Estimated by a model fitted to DFT

{"compound": "α-quartz germanium dioxide", "system": "Y-Nb pair (Y_Ge–Nb_Ge)", "method": "ML-HSE06", "E_b for (Nb_Ge-Y_Ge)^{+2} formed from Nb_Ge^{+1} + Y_Ge^{+1} (energy released on pairing) [eV]": 0.19}